Surrogate-model predictions

ML-r2SCAN+rVV10 gives P63/mmc VP(10-10) on P4/nmm PaAs2(001) a work of separation per unit area of 1.3 J/m².

ML-r2SCAN+rVV10 gives Fm-3m TaC(100) on P212121 GeF2(100) (remark: this method failed a lab check: work of separation) a work of separation per unit area of 0.9 J/m².

ML-r2SCAN+rVV10 predicts that a F-43m SiC(110)/Fm-3m NaI(100) junction has a work of separation per unit area of 0.7 J/m².

ML-r2SCAN+rVV10 gives an Im-3m Mo(100)/Pm-3n Nb3Au(110) junction a work of separation per unit area of 4.8 J/m².

ML-r2SCAN+rVV10 predicts that a Pnma Ni2Si(001)/Fd-3m LaRu2(111) junction has a work of separation per unit area of 3.2 J/m².

ML-r2SCAN+rVV10 predicts that a Pmmn Ag3Sn(001)/Pmmn TaNi3(010) junction has a work of separation per unit area of 3.3 J/m².

ML-r2SCAN+rVV10 gives a Cmcm TiSi2(021)/Fm-3m ThO2(111) junction (remark: this method failed a lab check: work of separation) a work of separation per unit area of 0.9 J/m².

ML-r2SCAN+rVV10 predicts that an Immm RbO(011)/Immm Rb2PtS2(011) junction has a work of separation per unit area of 0.3 J/m².

ML-r2SCAN+rVV10 predicts that I-43m Pd16S7(110) on F-43m GaN(110) (remark: this method failed a lab check: work of separation) has a work of separation per unit area of 2 J/m².

ML-r2SCAN+rVV10 predicts that a F-43m BAs(110)/I4_1/amd ScPO4(100) junction has a work of separation per unit area of 0.3 J/m².

ML-r2SCAN+rVV10 gives P4/mbm Ta3B2(111) on P4/mmm TaRu(110) a work of separation per unit area of 5.1 J/m².

ML-r2SCAN+rVV10 gives an Immm Ti3B4(001)/C2/c BiVO4(11-1) junction (remark: this method failed a lab check: work of separation) a work of separation per unit area of 2.4 J/m².

ML-r2SCAN+rVV10 predicts that P63/mmc Ru(10-10) on R-3m SrCN2(01-12) (remark: this method failed a lab check: work of separation) has a work of separation per unit area of 1.2 J/m².

ML-r2SCAN+rVV10 gives Pnma YScO3(001) on P212121 BaGeO3(001) a work of separation per unit area of 1.4 J/m².

ML-r2SCAN+rVV10 predicts that a P-62m Pd2Si(10-10)/P4/mmm MnPd(101) junction has a work of separation per unit area of 3.1 J/m².

ML-r2SCAN+rVV10 predicts that a P6_3/mmc Mg(10-11)/I4_1md TaP(103) junction has a work of separation per unit area of 1.9 J/m².

ML-r2SCAN+rVV10 gives a Fm-3m TiC(100)/Im-3m V(110) junction a work of separation per unit area of 4.4 J/m².

ML-r2SCAN+rVV10 gives a Fm-3m Ni(111)/P4/nmm PrSF(001) junction (remark: this method failed a lab check: work of separation) a work of separation per unit area of 1.8 J/m².

ML-r2SCAN+rVV10 gives a Fm-3m Pd(111)/P4/nmm CuMnAs(001) junction a work of separation per unit area of 3.9 J/m².

ML-r2SCAN+rVV10 predicts that a Fd-3m ZrMo2(100)/Pm-3m VRh3(100) junction has a work of separation per unit area of 5.2 J/m².

ML-r2SCAN+rVV10 gives Pbca ZnSb(010) on P4/nmm PrOI(001) a work of separation per unit area of 0.2 J/m².

ML-r2SCAN+rVV10 predicts that Pm-3n Nb3Sn(110) on R-3m MgCN2(11-20) (remark: this method failed a lab check: work of separation) has a work of separation per unit area of 1.4 J/m².

ML-r2SCAN+rVV10 gives P6222 TaGe2(10-10) on P4/mmm CoPt(001) a work of separation per unit area of 4.3 J/m².

ML-r2SCAN+rVV10 gives a P6_3/mmc BaAgP(10-10)/Pnma PbCl2(100) junction a work of separation per unit area of 1 J/m².

ML-r2SCAN+rVV10 gives a Pm-3n Mo3Ge(110)/P6/mmm ZrB2(10-11) junction a work of separation per unit area of 4.4 J/m².

ML-r2SCAN+rVV10 predicts that an I4/mmm ZrAl3(001)/F-43m TiPtSn(100) junction (remark: this method failed a lab check: work of separation) has a work of separation per unit area of 2.9 J/m².

ML-r2SCAN+rVV10 gives a P4/mmm FePt(001)/Fm-3m CaF2(111) junction (remark: this method failed a lab check: work of separation) a work of separation per unit area of 0.7 J/m².

ML-r2SCAN+rVV10 predicts that a P-3m1 HfSe2(0001)/F-43m CdTe(100) junction has a work of separation per unit area of 0.2 J/m².

ML-r2SCAN+rVV10 predicts that a R-3m B13C2(0001)/P-3m1 TiTe2(0001) junction has a work of separation per unit area of 1.1 J/m².

ML-r2SCAN+rVV10 gives a P6_3/mmc Nb2GaC(0001)/R-3m KNdTe2(0001) junction (remark: this method failed a lab check: work of separation) a work of separation per unit area of 0.5 J/m².

ML-r2SCAN+rVV10 predicts that a Pnma GeSe(100)/P2_1/c SrBiO3(011) junction has a work of separation per unit area of 0.6 J/m².

ML-r2SCAN+rVV10 predicts that Ca(111) on YPO4(100) (zircon structure) (remark: this method failed a lab check: a work of adhesion's change between two substrates) has an interface separation energy of 1.1 J/m².